Machine-learning estimates, not calculations

{"formula": "tetragonal BaTe₂(101) deposited on trigonal Pd₃P₂S₈(0001)", "xc": "estimated r2SCAN+rVV10", "W_sep [J/m^2]": 0.45}
{"formula": "body-centered cubic K(111) deposited on rhombohedral YOF(0001)", "xc": "estimated r2SCAN+rVV10", "remark": "this method failed a lab check: work of separation", "W_sep [J/m^2]": 0.35}
{"formula": "film of Zr(0001) on Sb₂O₃(100)", "xc": "estimated r2SCAN+rVV10", "remark": "this method failed a lab check: a work of adhesion's change between two substrates", "W_sep [J/m^2]": 1.36}
{"formula": "WC-type ZrTe(10-10) deposited on tetragonal LaOF(100)", "xc": "estimated r2SCAN+rVV10", "remark": "this method failed a lab check: work of separation", "W_sep [J/m^2]": 0.45}
{"formula": "P6/mmm NdGa2(10-11) on Im-3m W(100)", "xc": "estimated r2SCAN+rVV10", "W_sep [J/m^2]": 3.88}
{"formula": "face-centered cubic Au(100) deposited on cubic HgF₂(111)", "xc": "estimated r2SCAN+rVV10", "remark": "this method failed a lab check: work of separation", "W_sep [J/m^2]": 0.9}
{"formula": "palmierite-type Ba₃P₂O₈(0001) deposited on tetragonal PrOI(001)", "xc": "estimated r2SCAN+rVV10", "W_sep [J/m^2]": 0.21}
{"formula": "cubic Ag₂O(100) deposited on cubic BaZrO₃(100)", "xc": "estimated r2SCAN+rVV10", "W_sep [J/m^2]": 1.62}
{"formula": "monoclinic Ni₃Sn₄(20-1) deposited on trigonal HfTe₂(0001)", "xc": "estimated r2SCAN+rVV10", "W_sep [J/m^2]": 0.62}
{"formula": "cubic SrHg(100) deposited on cubic RbF(100)", "xc": "estimated r2SCAN+rVV10", "remark": "this method failed a lab check: work of separation", "W_sep [J/m^2]": 0.66}
{"formula": "film of CuZn(110) on corundum-structured In₂O₃(01−12)", "xc": "estimated r2SCAN+rVV10", "remark": "this method failed a lab check: a work of adhesion's change between two substrates", "W_sep [J/m^2]": 1.55}
{"formula": "monoclinic TaSb₂(001) deposited on rhombohedral Ba₃W₂O₉(01-12)", "xc": "estimated r2SCAN+rVV10", "remark": "this method failed a lab check: work of separation", "W_sep [J/m^2]": 1.1}
{"formula": "P63/mmc Ho(10-10) on I41md NbAs(001)", "xc": "estimated r2SCAN+rVV10", "W_sep [J/m^2]": 3.63}
{"formula": "film of Ga(010) on C54-structured TiSi₂(001)", "xc": "estimated r2SCAN+rVV10", "remark": "this method has passed no lab check, and failed one on pairs that react", "W_sep [J/m^2]": 2.12}
{"formula": "hexagonal close-packed Os(10-11) deposited on face-centered cubic Pd(100)", "xc": "estimated r2SCAN+rVV10", "W_sep [J/m^2]": 5.07}
{"formula": "face-centered cubic Al(111) deposited on CsCl-type HoRh(100)", "xc": "estimated r2SCAN+rVV10", "W_sep [J/m^2]": 4.04}
{"formula": "body-centered cubic Nb(110) deposited on monoclinic Li₃TaO₄(001)", "xc": "estimated r2SCAN+rVV10", "remark": "this method failed a lab check: work of separation", "W_sep [J/m^2]": 1.36}
{"formula": "film of CoAl(110) on KMgF₃(110)", "xc": "estimated r2SCAN+rVV10", "remark": "this method failed a lab check: a work of adhesion's change between two substrates", "W_sep [J/m^2]": 0.55}
{"formula": "tetragonal MoSi₂(101) deposited on hexagonal MoSe₂(0001)", "xc": "estimated r2SCAN+rVV10", "remark": "this method failed a lab check: work of separation", "W_sep [J/m^2]": 0.46}
{"formula": "face-centered cubic Pb(110) deposited on sillenite-type Bi₁₂SiO₂₀(100)", "xc": "estimated r2SCAN+rVV10", "remark": "this method failed a lab check: work of separation", "W_sep [J/m^2]": 0.76}
{"formula": "face-centered cubic Pd(100) deposited on rhombohedral PdCoO₂(0001)", "xc": "estimated r2SCAN+rVV10", "W_sep [J/m^2]": 3.97}
{"formula": "I4/m Ti5Se4(110) on Im-3m K(110)", "xc": "estimated r2SCAN+rVV10", "W_sep [J/m^2]": 0.55}
{"formula": "orthorhombic Ru₅Si₃(010) deposited on body-centered cubic Li(110)", "xc": "estimated r2SCAN+rVV10", "W_sep [J/m^2]": 2.57}
{"formula": "P6/mmm NbAu2(11-20) on P6/mmm NbB2(11-20)", "xc": "estimated r2SCAN+rVV10", "W_sep [J/m^2]": 3.86}
{"formula": "film of W(110) on Mo-ended Mo₃Si(110)", "xc": "estimated r2SCAN+rVV10", "remark": "this method has passed no lab check, and failed one on pairs that react", "W_sep [J/m^2]": 5.19}
{"formula": "hexagonal Hf₂S(10-10) deposited on rhombohedral PtTe(0001)", "xc": "estimated r2SCAN+rVV10", "W_sep [J/m^2]": 1.1}
{"formula": "Pm-3m ZrIr3(111) on Pm-3m LaMg(100)", "xc": "estimated r2SCAN+rVV10", "W_sep [J/m^2]": 3.25}
{"formula": "orthorhombic FeAl₆(001) deposited on cubic Ni₃Ge(110)", "xc": "estimated r2SCAN+rVV10", "W_sep [J/m^2]": 4.51}
{"formula": "hexagonal Hf(10-10) deposited on orthorhombic Nb₂C(201)", "xc": "estimated r2SCAN+rVV10", "W_sep [J/m^2]": 4.81}
{"formula": "face-centered cubic Al(100) deposited on rhombohedral Pt₃Te₄(0001)", "xc": "estimated r2SCAN+rVV10", "W_sep [J/m^2]": 0.84}
{"formula": "P63/mmc MnTe(10-12) on P4/mmm Ca3BN3(110)", "xc": "estimated r2SCAN+rVV10", "W_sep [J/m^2]": 0.87}
{"formula": "hexagonal Ru(10-10) deposited on orthorhombic ScGe₂(021)", "xc": "estimated r2SCAN+rVV10", "W_sep [J/m^2]": 3.88}